# Estimates from a network trained on simulations for materials that may not exist (not simulated directly)

We ran ML-r2SCAN meta-GGA on Ca2Y2Pt in No. 12 and found that its plasma frequency is 2.14 eV.
We ran ML-r2SCAN meta-GGA on TiZr3Fe8 in No. 160 and found that its plasma frequency is 3.34 eV.
When Ca5Al6Zn13 in No. 139 is calculated with ML-r2SCAN meta-GGA, the plasma frequency is 3.75 eV.
When ScAgIn in No. 8 is calculated with ML-r2SCAN meta-GGA, the plasma frequency is 3.41 eV.
When LaNi2Zn2 in I4/mmm is calculated with ML-r2SCAN meta-GGA, the plasma frequency is 4.85 eV.
We ran ML-r2SCAN meta-GGA on SrCa4Ag5 in P4/mmm and found that its plasma frequency is 5.52 eV.
When MnSc2InC in No. 12 is calculated with ML-r2SCAN meta-GGA, the plasma frequency is 2.25 eV.
We ran ML-r2SCAN meta-GGA on MgHfPdAg in No. 119 and found that its plasma frequency is 4.44 eV.
When LaMg4Zn8 in No. 139 is calculated with ML-r2SCAN meta-GGA, the plasma frequency is 4.73 eV.
We ran ML-r2SCAN meta-GGA on WMn25Be13Si39 in No. 75 and found that its plasma frequency is 1.31 eV.
We ran ML-r2SCAN meta-GGA on YPt5Sn2 in P4/mbm and found that its plasma frequency is 3.45 eV.
We ran ML-r2SCAN meta-GGA on Sr3Ir3Zn in No. 175 and found that its plasma frequency is 2.33 eV.
When Er3Pt4Zn2 in No. 127 is calculated with ML-r2SCAN meta-GGA, the plasma frequency is 3.76 eV.
We ran ML-r2SCAN meta-GGA on La2AgAu in Pmn21 and found that its plasma frequency is 2.52 eV.
When AuCoPdGa in No. 167 is calculated with ML-r2SCAN meta-GGA, the plasma frequency is 4.86 eV.
When CaHfCuAgP3 in No. 129 is calculated with ML-r2SCAN meta-GGA, the plasma frequency is 3.29 eV.